Source of all values: a machine-learned model estimating the named method's output, not calculations or measurements. Some random noise has been added.

Within the ML-estimated HSE06 approximation, the neutral-state binding energy for the Nb-on-Ge substitution immediately neighbouring Fe on the Ge sublattice in SiGe, ordered as zinc blende (the real alloy is random) takes the value 1.4 eV.
The ML-estimated HSE06 functional places the total complex binding energy (summed formation energies of the neutral constituents minus that of the neutral cluster) for a single Zn2Be2V defect in Ge (Fd-3m) at 3.22 eV.
In the ML-estimated HSE06 description of the Zn interstitial next to an extra Ta atom between lattice sites in zinc-blende GaP, the pair stabilization energy (energy saved by combining two neutral defects into a neutral complex) is 0.3 eV.
Evaluating the relaxed separation work (lower of the values for leaving the impurity on the film or on the substrate) for an overlayer of Nb(110) on C49-type HfSi2(111) with 2.6 atoms/nm² of S at the buried interface (remark: this method has passed no lab check, and failed one on pairs that react) with ML-estimated r2SCAN+rVV10 gives 2.5 J/m2.
The short answer is that the ML-estimated HSE06 pair binding strength (energy by which the neutral pair lies below its separate neutral constituents) for a single Ta atom replacing Si with Au at a site normally held by Si as its nearest neighbour in silicon is about 1.3 eV.
Checked the ML-estimated HSE06 total binding energy for a complex of one vacancy and two Te and two Bi on adjoining lattice sites in germanium (remark: all defects neutral) and got 7.6 eV.
According to ML-estimated HSE06, the incremental binding energy (separate cluster and interstitial minus the combined complex, all neutral) for Cl at an interstitial site added to a complex of one vacancy and three B on adjoining lattice sites in silicon equals 5.43 eV.
